Estimates, from a fitted model

Columns: ML-estimated E_g [eV]; ML-estimated enthalpy of formation [eV/atom]; ML-estimated volume per atom [Å³ per atom]; ML-estimated hardness [GPa]; ML-estimated static dielectric constant
Rb₁.₅₆Ni₀.₃₈Ti₇.₆₂O₁₆ = 2.80, -3.15, 12.44, 8.1, 30.9
Sr1.96Cu0.04NiWO6 = 3.02, -2.61, 12.17, 8.3, 17.3
Ag₂SrO₂ = 2.78, -1.33, 16.56, 2.53, 14.1
AlKSe₂ (space group Pbca) = 3.56, -1.35, 28.5, 1.07, 8.1
ErPCdSe = 1.80, -1.25, 24.2, 3.33, 16.1
SiHg2S4 = 2.54, -0.50, 22.8, 1.56, 16.2
SnHg₂SeTe₃ = 0.61, -0.24, 32.1, 0.96, 18.8
Rb6OCl1.92Br2.08 = 3.43, -1.87, 35.3, 0.61, 6.5
Ba₀.₈BiPb₀.₂AsO₅ = 3.30, -1.88, 16.08, 3.06, 20.3
Al₂Li₂GeS₆ (space group Cc) = 3.81, -1.18, 20.8, 3.33, 7.6
Ca₃Tl₃P₃Os₂Se₁₃ = 1.56, -0.71, 26.2, 1.67, 16.1
HoKO₂ (space group P2₁/c) = 5.85, -3.10, 16.01, 3.78, 12.2
H2Zr6O13 = 5.08, -3.41, 11.18, 10.9, 20.2
BiKSiO₄ = 3.87, -2.28, 15.58, 3.98, 13.7
Si₀.₁₅Ge₀.₈₅O₂ = 5.30, -2.13, 12.80, 8.9, 7.0
Mo₃Pr₉S₁₈Br₂F₁₅ = 1.83, -2.50, 19.66, 2.83, 13.0
CuKPS₃ = 2.59, -0.75, 22.8, 1.86, 8.1
BiSCl₀.₈I₀.₂ = 1.77, -0.64, 26.3, 0.87, 45.2
BaK₂H₄ = 4.38, -0.42, 21.2, 1.28, 9.9
TaKSe₂O₇ = 4.52, -1.83, 15.62, 2.96, 19.8
PH₆ClO₅ = 7.26, -1.34, 10.61, 0.73, 5.2
Zn0.93Cu0.07O = 3.02, -1.73, 11.82, 5.2, 9.4
AgNdP₂S₆ = 2.49, -0.89, 21.9, 2.19, 11.9
EuIn2SnSe6 = 1.53, -0.93, 27.7, 2.04, 16.7